Formula	Functional	Free energy of grain boundary segregation [eV]
lead in platinum at 700 K	ML-r²SCAN	-0.56
manganese in aluminum at 800 K	ML-r²SCAN	-0.09
As in Cu at 600 K	ML-r²SCAN	-0.60
cobalt in ruthenium at 600 K	ML-r²SCAN	-0.33
titanium in cobalt at 450 K	ML-r²SCAN	-0.38
calcium in copper at 700 K	ML-r²SCAN	-1.35
K in Ti at 900 K	ML-r²SCAN	-0.48
niobium in aluminum at 650 K	ML-r²SCAN	-0.37
yttrium in aluminum at 850 K	ML-r²SCAN	-0.90
boron in palladium at 550 K	ML-r²SCAN	-0.35
technetium in molybdenum at 450 K	ML-r²SCAN	-0.42
O in Ir at 600 K	ML-r²SCAN	-1.40
sulfur in tungsten at 400 K	ML-r²SCAN	-2.93
rhodium in palladium at 650 K	ML-r²SCAN	-0.11
Hg in Cu at 400 K	ML-r²SCAN	-0.55
Te in Mo at 550 K	ML-r²SCAN	-1.37
chromium in tantalum at 750 K	ML-r²SCAN	-0.62
bromine in tantalum at 850 K	ML-r²SCAN	-1.53
mercury in copper at 500 K	ML-r²SCAN	-0.54
manganese in nickel at 700 K	ML-r²SCAN	-0.21
indium in copper at 900 K	ML-r²SCAN	-0.54
As in Pd at 900 K	ML-r²SCAN	-0.62
lithium in tantalum at 500 K	ML-r²SCAN	-0.89
arsenic in aluminum at 650 K	ML-r²SCAN	-0.47
Zr in an hcp Co matrix (T = 750 K)	ML-r²SCAN	-0.89
oxygen in silver at 550 K	ML-r²SCAN	-0.37
antimony in copper at 450 K	ML-r²SCAN	-0.75
carbon in ruthenium at 900 K	ML-r²SCAN	-1.03
beryllium in gold at 800 K	ML-r²SCAN	-0.52
lanthanum in iridium at 850 K	ML-r²SCAN	-2.19
beryllium in copper at 850 K	ML-r²SCAN	-0.40